tetragonal molybdenum dioxide (001)/cubic barium stannate (100) stack; ML-r2SCAN+rVV10 with HSE06 band edges (remark: this method failed a lab check); Schottky barrier height for electrons -0.40 eV
rhombohedral Ti3MnFe2Co2 [R-3m, no. 166]; ML-DFT (r2SCAN); electron-phonon resistivity at 300 K 21.8 μΩ cm
α-silicon nitride-type silicon nitride (0001) covered by thallium (0001); ML-r2SCAN+rVV10 (remark: this method failed a lab check); work of separation 0.79 J m-2
PbTc/amorphous alumina stack; ML-DFT (r2SCAN) (remark: a learned potential made the glass); work of separation W_sep without relaxation 0.25 J m-2